Task: estimate the ML-r2SCAN meta-GGA result for Li4TlVO6 (C2).
Answer: density of states effective mass of holes 5.0 m_0